Estimates, from a fitted model

Columns: ML-estimated elastic stiffness constant C11 [GPa]; ML-estimated enthalpy of formation ΔH_f [eV/atom]
LuAsSe4 | 68 -0.84
K<sub>7</sub>Sn<sub>3</sub>Br<sub>19</sub> | 18.0 -1.44
cubic RbBaF<sub>3</sub> (Pm-3m, cubic) | 73 -3.63
Cs<sub>3</sub>KCl<sub>4</sub> | 37.7 -2.29
Ni<sub>0.98</sub>Pd<sub>0.02</sub> | 256 -0.01